- tetragonal NaMnAs (P4/nmm): ML-r²SCAN and r²SCAN+rVV10 static relative permittivity 12.5
- interface of β-Al0.75Ga1.25O3 with β-Al0.25In0.25Ga1.5O3 (substrate: β-Al0.5In0.5GaO3(010)): an ML model of a dielectric-dependent hybrid with spin–orbit coupling (remark: this method failed a lab check) CBM of the second layer relative to the first layer -0.67 eV
- BL SrB2Se6: ML-r²SCAN+rVV10 (remark: this method failed a lab check) interfacial work of separation 0.353 J/m^2
- tetragonal Ca3YCo8P8 (P4/mmm), V_P^×, P-rich chemical potentials: ML-r²SCAN+rVV10 E_form 3.13 eV